| Compound | Symmetry | System | Functional | Surface energy σ [J/m^2] |
|---|---|---|---|---|
| YMgSi₄ | Cmmm, orthorhombic | (111) face | ML-r²SCAN | 0.77 |
| TiMo₃Au₂N₆ | C2/m, monoclinic | (401̄) face | ML-r²SCAN | 1.64 |
| Al₃₁ZrTe₁₆S₃₂ | Cm, monoclinic | (111̄) face | ML-r²SCAN+rVV10 | 0.59 |
| LaRhIn2 | P6/mmm | (11-26) surface | ML-r²SCAN | 0.95 |
| Ba₂HgO₃ | C2/c, monoclinic | (010) face | ML-r²SCAN | 0.49 |
| CuGeO₃ | R3̄, rhombohedral | (101̄4) face | ML-r²SCAN+U | 0.69 |
| Na₂SrTe₂ | P4/nmm, tetragonal | (111) face | ML-r²SCAN+rVV10 | 0.40 |
| Cs₂PdBr₆ | Fm3̄m, cubic | (111) face | ML-r²SCAN+rVV10 | 0.20 |